Surrogate-model predictions

{"compound": "HfZrO4", "space_group": "Pc", "system": "complex of the O vacancy and one Ta atom in place of a host Zr atom at nearest-neighbour separation, an ordered alloy", "method": "ML-estimated HSE06", "charge-conserving binding energy for Ta_Zr(+1) + v_O(0) → Ta_Zr–v_O(+1) [eV]": 0.4}
{"compound": "rutile SnO2", "system": "nearest-neighbour pair of one Fe atom in an interstitial position and Sn on the O sublattice", "method": "ML-predicted HSE06", "neutral binding energy [eV]": 1.09}
{"compound": "cubic GaAs", "system": "In_Ga-Y_Ga pair", "method": "surrogate HSE06", "association energy for In_Ga(0) + Y_Ga(0) → In_Ga–Y_Ga(0) [eV]": -0.03}
{"compound": "low quartz (SiO2)", "system": "interstitial K beside an Ag atom occupying a Si site", "method": "surrogate HSE06", "binding energy (attraction positive) for Ag_Si(-3) + K_i(+1) → Ag_Si–K_i(-2) [eV]": 3.17}
{"compound": "4H-SiC", "system": "nearest-neighbour configuration of interstitial N and the Pt_Si substitutional defect", "method": "ML-predicted HSE06", "complex binding energy, Pt_Si(0) + N_i(0) → Pt_Si–N_i(0) [eV]": 1.5}
{"compound": "wurtzite GaN", "system": "C-on-N substitution with substitutional F on the N site as its nearest neighbour", "method": "estimated HSE06", "binding energy for E_F pinned at the conduction band's bottom [eV]": 0.42}
{"compound": "zinc-blende SiGe", "space_group": "F-43m", "system": "gallium replacing a germanium atom next to an oxygen interstitial, an ordered alloy", "method": "ML-estimated HSE06", "binding energy of the -1 complex [eV]": 0.12}
{"compound": "silicon", "system": "Y_Si substitution beside a Se atom occupying a Si site", "method": "ML-HSE06", "neutral-state association energy [eV]": 1.93}